Machine-learning estimates, not calculations

When R-3 SbI3(01-12) on P-421m AgYTe2(101) is calculated with ML-estimated r²SCAN+rVV10, the work of interfacial separation is 0.75 J/m². We ran ML-estimated r²SCAN+rVV10 on the orthorhombic BaCl2(001)/α-BaCu2S2(001) interface and found that its work of interfacial separation is 0.61 J/m². We ran ML-estimated r²SCAN+rVV10 on the bcc Cr(110)/cubic CoSi2(110) interface and found that its work of interfacial separation is 4.08 J/m². When the cubic Cu3Au(111)/cubic ZrRu(110) interface is calculated with ML-estimated r²SCAN+rVV10, the work of interfacial separation is 3.67 J/m². We ran ML-estimated r²SCAN+rVV10 on the Hf(0001)/Al-terminated 312 MAX-structured Ti3AlC2(0001) interface (remark: this method has passed no lab check, and failed one on pairs that react) and found that its work of separation (WoS) is 3.63 J/m². When the rhombohedral LiPb(10-11)/cubic NbC(100) interface is calculated with ML-estimated r²SCAN+rVV10, the work of interfacial separation is 1.29 J/m². We ran ML-estimated r²SCAN+rVV10 on F-43m NiMnSb(111) on Pm-3m YbHg(110) and found that its work of interfacial separation is 2.18 J/m². We ran ML-estimated r²SCAN+rVV10 on the rhombohedral KTbS2(10-14)/hexagonal LiO(10-10) interface and found that its work of interfacial separation is 0.59 J/m².